ML-r2SCAN+rVV10 predicts that lithium silver gallium arsenide (Li₂AgGaAs₂) in I-42d, no. 122 has a compression modulus of 62 GPa.